Estimates, from a fitted model

compound | ML-estimated lattice contribution to the thermal conductivity [W/(m K)]
Li3.9Na0.1SrP2 | 2.42
Cs20Ge3O12Ru8 | 0.82
Gd3Ta0.08Nb0.92O7 | 1.61
Ce0.8918Gd0.0182Fe4Ge11.97 | 2.39
CeGe2Pt2 | 3.02
BeNi2Sb2Te | 3.82
CsMgSb | 1.83
Ga3SbSnTe7 | 0.82